# Approximate values from a learned model for known or invented materials

| crystal | symmetry | case | method | remark | result |
|---|---|---|---|---|---|
| non-crystalline Te82Si11Ga7 | - | - | ML-r2SCAN+rVV10 | a learned potential made the glass | density 5.22 g/cm³ |
| Ge0.4375Si0.5625/Sn0.03125Ge0.96875 interface, strained to Si0.375Ge0.625 (001) | - | - | ML-HSE06 + SOC | this method failed a lab check | hole barrier from the first layer into the second -0.59 eV |
| La23Sn13Ir6Pd4 | Cmmm | - | ML-DFT (r2SCAN) | - | plasma frequency 1.62 eV |
| Ir3Co2 | P-3m1 | (10-12) surface | ML-DFT (LDA) | - | work function 5.54 eV |
| YNiCo4 | I-4m2 | (111) surface | ML-DFT (r2SCAN) | - | surface energy 2.08 J/m² |
| FeIn(BO3)2 | R-3 | - | ML-r2SCAN+U and HSE06 | - | static dielectric constant 11.1 |
| non-crystalline As45Ge32Te16Se7 | - | - | ML-r2SCAN+rVV10 | a learned potential made the glass | density 5.07 g/cm³ |
| Pt3Sn | Pm-3m | - | ML-DFT (r2SCAN) | without LO-TO splitting | highest zone-center phonon frequency 179 cm⁻¹ |